Surrogate-model predictions

ML-HSE06 predicts that an extra, interstitial Co atom beside Li at a Mo site in bulk 2H-MoS2 has a binding energy (attraction positive) for Li_Mo(-1) + Co_i(+1) → Li_Mo–Co_i(0) of 1.19 eV. surrogate HSE06 gives B on Sc's site next to a vacancy of Sc in bixbyite Sc2O3 a binding energy for E_F pinned at mid-gap of 0.71 eV. ML-predicted HSE06 gives the Na_Ga-V_In complex in InGaZnO4 in P2/m (an ordered alloy) a binding energy (positive if they attract) (Na_Ga(+1) + v_In(0) → Na_Ga–v_In(+1)) of 1.83 eV. ML-estimated HSE06 gives the Na interstitial paired with Si on the Al sublattice at nearest-neighbour distance in α-Al2O3 a binding energy for all-neutral constituents of 2.95 eV.